{"compound": "cubic DyNi3B", "space_group": "Pm-3m", "system": "(100)-oriented surface", "method": "ML-r2SCAN+rVV10", "work function [eV]": 4.0}
{"compound": "tetragonal MgZnAsF", "space_group": "P4/nmm", "method": "ML-DFT-HSE06", "predicted band gap [eV]": 1.4}
{"compound": "orthorhombic strontium germanate (SrGeO3)", "space_group": "P2_12_12_1", "system": "N substitutional on O (NO)", "method": "ML-r2SCAN with HSE06 band edges", "remark": "further charges may be stable", "transition level above valence band (0/-1) [eV]": 2.3}
{"compound": "a-As–Te–S (17 at.% As, 11 at.% Te and 72 at.% S)", "method": "ML-r2SCAN+D3", "remark": "a learned potential made the glass", "formation energy [eV/atom]": 0.0}
{"compound": "monoclinic Ca2Ge3O8", "space_group": "C2/m", "system": "Li in an interstitial position (Li_i)", "method": "ML-DFT-HSE06", "remark": "further charges may be stable", "transition level above valence band (+1/0) [eV]": 5.0}
{"compound": "orthorhombic distrontium silicide (Sr2Si)", "space_group": "Pnma", "system": "Tm substitutional on Sr (TmSr), under the most favorable growth conditions for the defect", "method": "ML-r2SCAN with HSE06 band edges", "remark": "further charges may be stable", "formation energy with Fermi level in mid gap [eV]": 0.1}
{"compound": "hexagonal lanthanum fluoride selenide (LaSeF)", "space_group": "P6_3/mmc", "system": "F vacancy (VF), under the most favorable growth conditions for the defect", "method": "ML-r2SCAN with HSE06 band edges", "remark": "further charges may be stable", "formation energy with Fermi level in mid gap [eV]": -0.9}
{"compound": "rhombohedral Sr2MgTeO6", "space_group": "R-3m", "method": "ML-DFT-r2SCAN", "shear modulus [GPa]": 62}